Approximate values from a learned model for materials that may not exist:

Q: What does ML-r2SCAN+rVV10 give for a cubic Ge(100)/hexagonal Nb3S4(10-10) stack?
A: The minimum atom–atom distance between film and substrate is 2.49 angstrom.

Task: estimate the ML-r2SCAN+SOC result for C16H13N3O3 (R3).
Answer: spin splitting ΔEVB 0.00 meV

Q: What does ML-r²SCAN give for amorphous Ca62Ti29Ta9 (remark: a learned potential made the glass)?
A: The average distance between bonded atoms is 3.524 angstrom.

Task: estimate the ML-r²SCAN result for Ti12MnNi2S24 (R3m).
Answer: largest atom-resolved magnetic moment 4.1 Bohr magnetons

Q: What does ML-r²SCAN give for NbRuAs (F-43m)?
A: The electronic band gap at the r2SCAN level without SOC is 0.61 eV.

Q: What does ML-r²SCAN give for Cu5RuO4 (Pmmm)?
A: The worst-axis ρ0λ is 202 ×10⁻¹⁶ Ω m².

Task: estimate the ML-r²SCAN result for SrGa2Si2O8 feldspar.
Answer: electronic dipole polarizability 15.7 Å³ per formula unit

Q: What does ML-r2SCAN+U give for La3V(BO3)3 (R-3)?
A: The VB1–VB2 splitting in the spin channel of the VBM is 0.009 eV.